Task: estimate the ML-RPBE result for the (21-30) face of hexagonal AgSn2P3 (space group P-62m).
Answer: specific surface energy 0.35 J/m²